Crystal; Space group; Method; Mean interband ε2 from 800 to 2500 nm
Nb2NiPd9; P4/mmm; ML-r2SCAN meta-GGA; 46
Ba3ScAl3Fe4CoPd4; P-6m2; ML-r2SCAN meta-GGA; 33
Nb3VGa4Co6Mo6; P-3m1; ML-r2SCAN meta-GGA; 41
Hf4Sc3N2O2; P-3m1; ML-r2SCAN meta-GGA; 25